Estimated by a model fitted to DFT

3C-GaP, nearest-neighbor pair of tin substituting for gallium and substitutional scandium on the gallium sublattice; surrogate HSE06; binding energy at E_F = mid-gap: 0.01 eV
diamond-cubic Ge, Ba_Ge-F_Ge complex; ML-HSE06 (remark: shallow levels aren't counted); transition level below conduction band (+1/0): 0.23 eV
monoclinic ZrO2, In_Zr-Cr_i complex; ML-HSE06 (remark: shallow levels aren't counted); charge transition level (+2/+1) below the conduction band minimum: 3.02 eV
alpha-BeO, substitutional Cu on the Be site with one F atom in place of a host O atom as its nearest neighbour; ML-estimated HSE06 (remark: shallow levels aren't counted); +2/+1 thermodynamic level (from VBM): 0.1 eV